1. bilayer CuNiP2Se6: ML-r2SCAN+rVV10 (remark: this method failed a lab check) work of adhesion (W_ad) 0.285 J/m2
2. bilayer LiSbO2: ML-r2SCAN+rVV10 (remark: this method failed a lab check) work of adhesion (W_ad) 0.275 J/m2
3. bilayer FeBr2: ML-r2SCAN+rVV10 (remark: this method failed a lab check) work of adhesion (W_ad) 0.214 J/m2
4. WS2 homobilayer: ML-r2SCAN+rVV10 (remark: this method failed a lab check) work of adhesion (W_ad) 0.344 J/m2
5. LuAsS4 homobilayer: ML-r2SCAN+rVV10 (remark: this method failed a lab check) work of adhesion (W_ad) 0.239 J/m2
6. bilayer BaBr2 (group 166): ML-r2SCAN+rVV10 (remark: this method failed a lab check) work of adhesion (W_ad) 0.264 J/m2
7. bilayer SrBr2: ML-r2SCAN+rVV10 (remark: this method failed a lab check) work of adhesion (W_ad) 0.219 J/m2
8. bilayer LuOBr: ML-r2SCAN+rVV10 (remark: this method failed a lab check) work of adhesion (W_ad) 0.272 J/m2
9. bilayer MnCoTe4: ML-r2SCAN+rVV10 (remark: this method failed a lab check) work of adhesion (W_ad) 0.512 J/m2
10. bilayer Nb3IrS8: ML-r2SCAN+rVV10 (remark: this method failed a lab check) work of adhesion (W_ad) 0.354 J/m2
11. SnAs2Se6 homobilayer: ML-r2SCAN+rVV10 (remark: this method failed a lab check) work of adhesion (W_ad) 0.273 J/m2
12. MnBi2Se4 homobilayer: ML-r2SCAN+rVV10 (remark: this method failed a lab check) work of adhesion (W_ad) 0.296 J/m2
13. ZrGeTe4 homobilayer: ML-r2SCAN+rVV10 (remark: this method failed a lab check) work of adhesion (W_ad) 0.347 J/m2
14. BaSe homobilayer: ML-r2SCAN+rVV10 (remark: this method failed a lab check) work of adhesion (W_ad) 0.293 J/m2
15. MnAs2Te4 homobilayer: ML-r2SCAN+rVV10 (remark: this method failed a lab check) work of adhesion (W_ad) 0.332 J/m2
16. bilayer Sr2BiO3Br: ML-r2SCAN+rVV10 (remark: this method failed a lab check) work of adhesion (W_ad) 0.319 J/m2